{"compound": "Zr₄Pd₃CuAs₄", "space_group": "P4̄3m", "system": "neutral zirconium vacancy defect, μ_Zr at the Zr-rich limit", "method": "ML-r2SCAN meta-GGA", "energy of formation [eV]": 1.1}
{"compound": "SrPd2Pt", "space_group": "R-3m", "method": "ML-r2SCAN meta-GGA", "E_form [eV per atom]": -0.6}